{"compound": "BaZnCO3F2", "space_group": "P63, hexagonal", "method": "ML-r2SCAN+U", "bulk modulus [GPa]": 72}
{"compound": "C2H18N18", "space_group": "P-1, triclinic", "method": "ML-r2SCAN+rVV10", "bulk modulus [GPa]": 16.3}